Q: What does ML-r²SCAN+U give for Sr2MgZrTa2O10 in I-4 (remark: without LO-TO splitting)?
A: The maximum zone-center phonon frequency (no LO-TO splitting) is 843 cm^-1.

Task: estimate the ML-r²SCAN result for KH3P2O6 in P21/c (remark: without LO-TO splitting).
Answer: maximum zone-center phonon frequency (no LO-TO splitting) 2969 cm^-1

Task: estimate the ML-r²SCAN+U result for triclinic Ca₂PbFeC₄O₁₂ in P-1 (remark: without LO-TO splitting).
Answer: maximum zone-center phonon frequency (no LO-TO splitting) 1471 cm^-1

Task: estimate the ML-PBE0 result for tetragonal ReLuO₅ in I-4 (remark: without LO-TO splitting).
Answer: maximum zone-center phonon frequency (no LO-TO splitting) 1019 cm^-1